Estimates, from a fitted model

Input parameters for LaBe3Sb3: ML-estimated transverse sound velocity = 2600 m/s
Under ambient conditions, LaGa<sub>3</sub>(BO<sub>3</sub>)<sub>4</sub> has an ML-estimated highest Raman-active frequency of 1384 cm⁻¹.
If I recall correctly, Bi2SCl4 (C2/c) has an ML-estimated band gap of 1.99 electronvolts.
material=Ni<sub>0.93</sub>Au<sub>0.07</sub>, property=ML-estimated elastic constant c11, value=270 gigapascals